Estimated by a model fitted to DFT

Task: estimate the ML-estimated HSE06 result for Cl occupying one C site as a nearest neighbour of S at a site normally held by Si in 3C-SiC.
Answer: binding energy (positive if they attract) (Fermi level at the conduction band's bottom) 2.05 eV

Task: estimate the surrogate HSE06 result for interstitial Cr next to interstitial H in α-SnO.
Answer: binding energy associated with Cr_i(0) + H_i(+1) → Cr_i–H_i(+1) 0.54 eV

Task: estimate the estimated HSE06 result for the first-neighbour pair formed by the N-on-Si substitution and the Li_i defect in diamond cubic Si (space group Fd-3m).
Answer: binding energy at E_F = mid-gap 0.88 eV

Task: estimate the surrogate HSE06 result for interstitial Be beside B in place of one Si atom in β-Si3N4 (space group P63/m).
Answer: binding energy (positive if they attract) (B_Si(-1) + Be_i(+2) → B_Si–Be_i(+1)) 2.41 eV

Task: estimate the estimated HSE06 result for N substituting for O paired with a Be_i interstitial in beta-Ga2O3 (space group C2/m).
Answer: binding energy (positive if they attract) (Fermi level at the host's own trapped hole's level) -3.02 eV

Task: estimate the ML-HSE06 result for Lu on the Hf sublattice and Cd occupying one Hf site side by side in monoclinic HfO2.
Answer: binding energy of the neutral pair 0.84 eV

Task: estimate the ML-HSE06 result for C on O's site next to S on O's site in monoclinic ZrO2.
Answer: binding energy (positive if they attract) (C_O(0) + S_O(0) → C_O–S_O(0)) 1.53 eV

Q: What does estimated HSE06 give for Cu at an interstitial site directly beside the Fe_In substitutional defect in zinc-blende InP (space group F-43m)?
A: The association energy for Fe_In(-1) + Cu_i(+1) → Fe_In–Cu_i(0) is 0.6 eV.

Task: estimate the estimated HSE06 result for interstitial Cl next to interstitial Cu in CaF2 (space group Fm-3m).
Answer: fixed-charge binding energy (q = +1) 0.66 eV

Task: estimate the surrogate HSE06 result for the H_i defect next to the F_i defect in bulk hexagonal BN.
Answer: neutral complex dissociation energy 5.17 eV

Q: What does ML-HSE06 give for a nearest-neighbor pair of substitutional Zr on the Zn sublattice and an Al_In substitution in crystalline InGaZnO4, with Ga and Zn ordered in rows?
A: The neutral-state association energy is 0.12 eV.

Task: estimate the ML-predicted HSE06 result for the first-neighbour pair formed by the H interstitial and the K interstitial in wurtzite GaN.
Answer: binding energy of the 0 complex 0.93 eV

Task: estimate the ML-estimated HSE06 result for the Ca_Mg substitutional defect with substitutional F on the O site as its nearest neighbour in MgO (space group Fm-3m).
Answer: binding energy (positive if they attract) (Ca_Mg(0) + F_O(+1) → Ca_Mg–F_O(+1)) 0.09 eV

Q: What does ML-estimated HSE06 give for Mg substituting for Si directly beside substitutional O on the N site in Si2N2O (space group Cmc21)?
A: The fixed-charge binding energy for Mg_Si(-2) + O_N(+1) → Mg_Si–O_N(-1) is 3.07 eV.

Q: What does estimated HSE06 give for the Ag_Al-Fe_Al pair in α-Al2O3?
A: The energy gain upon Ag_Al(-2) + Fe_Al(-1) → Ag_Al–Fe_Al(-3) is -0.67 eV.

Task: estimate the ML-predicted HSE06 result for Li replacing a Ge atom beside Al substituting for Ge in rutile GeO2 (space group P42/mnm).
Answer: binding energy of the -2 complex -0.04 eV

Q: What does ML-predicted HSE06 give for a vacancy of P next to interstitial Fe in zinc-blende GaP (space group F-43m)?
A: The binding energy of the complex formed via v_P(+1) + Fe_i(+1) → v_P–Fe_i(+2) is 0.49 eV.

Q: What does surrogate HSE06 give for a complex of a vacant Si site and interstitial H in alpha-quartz SiO2?
A: The binding energy of the pair in charge state -1 is 4.68 eV.

Q: What does estimated HSE06 give for Ga on In's site next to P on O's site in bixbyite In2O3?
A: The fixed-charge binding energy for Ga_In(0) + P_O(+3) → Ga_In–P_O(+3) is 1.28 eV.

Task: estimate the surrogate HSE06 result for the 1NN complex of a vacancy on the C sublattice with a single Mn interstitial in C (space group Fd-3m).
Answer: equilibrium binding energy at the conduction band's bottom 7.5 eV

Q: What does ML-estimated HSE06 give for Sr on Zr's site next to Ta on Hf's site in Hf0.5Zr0.5O2 in hafnia's polar orthorhombic form, with Hf and Zr in alternate (001) planes?
A: The binding energy (positive if they attract) (Fermi level at mid-gap) is 0.5 eV.

Q: What does estimated HSE06 give for an extra Mo atom between lattice sites next to O at a site normally held by S in bulk 2H-MoS2?
A: The binding energy (positive if they attract) (between neutral defects) is 0.38 eV.

Task: estimate the estimated HSE06 result for the F_Ge-Na_i pair in zinc-blende SiGe (space group F-43m) (an ordered alloy).
Answer: stabilization energy of the pair in F_Ge(-1) + Na_i(+1) + 2 e⁻ → F_Ge–Na_i(-2) 1.41 eV

Q: What does estimated HSE06 give for the Mg_Ga substitutional defect and Te substituting for As on neighbouring sites in CuAu-I ordered InGaAs2 (an ordered alloy)?
A: The neutral binding energy is 1.08 eV.

Task: estimate the ML-predicted HSE06 result for a nearest-neighbor pair of a hydrogen atom at an interstitial site and zinc substituting for beryllium in wurtzite BeO.
Answer: binding energy of the pair in charge state +1 0.17 eV

Task: estimate the estimated HSE06 result for one K atom in place of a host B atom with an interstitial H atom as its nearest neighbour in cubic BAs.
Answer: binding energy when E_F lies at mid-gap 1.63 eV

Q: What does ML-predicted HSE06 give for a copper interstitial beside iron in place of one gallium atom in zinc-blende GaAs (space group F-43m)?
A: The binding energy associated with Fe_Ga(-1) + Cu_i(+1) → Fe_Ga–Cu_i(0) is 0.63 eV.

Task: estimate the ML-estimated HSE06 result for the Na_Zn-Na_Zn complex in wurtzite ZnO (space group P63mc).
Answer: neutral-state association energy -0.07 eV

Task: estimate the surrogate HSE06 result for Re on the Si sublattice and Ga on the O sublattice on neighbouring sites in zircon-type ZrSiO4.
Answer: fixed-charge binding energy (q = +6) -1.48 eV

Task: estimate the estimated HSE06 result for a Ba atom occupying a Cu site next to a H interstitial in cuprite Cu2O.
Answer: binding energy (attraction positive) for Ba_Cu(+1) + H_i(0) → Ba_Cu–H_i(+1) 0.15 eV